Machine-learning estimates, not calculations

crystal; case; theory; binding energy (positive if they attract) (Fermi level at the host's own trapped hole's level) [eV]
monoclinic hafnia; F interstitial complexed with a Cr interstitial; ML-estimated HSE06 hybrid DFT; -0.4